# ML estimates (not simulated directly)

We ran ML-r2SCAN+U on Sr3In2(PO4)4 (No. 14) and found that its elastic constant (C33) is 136 GPa.
When ErHf2B4 (No. 71) is calculated with ML-r2SCAN, the elastic constant (C33) is 394 GPa.